Surrogate-model predictions

{"compound": "orthorhombic BaZnOS(010)/stannite-type Cu2CdGeTe4(001) interface", "method": "ML-r²SCAN+rVV10", "work per unit area to separate the interface into two free surfaces [J/m^2]": 0.55}
{"compound": "Fm-3m Ni(111) on R-3m KLaS2(10-11)", "method": "ML-r²SCAN+rVV10", "remark": "this method failed a lab check: work of separation", "work per unit area to separate the interface into two free surfaces [J/m^2]": 1.39}